# A fitted model's guesses for known or invented materials (not simulated directly)

crystal, space group, theory, Young's modulus [GPa]
sodium lithium mercury sulfide (NaLiHgS2), "P4/nmm, no. 129", ML-r²SCAN, 35.7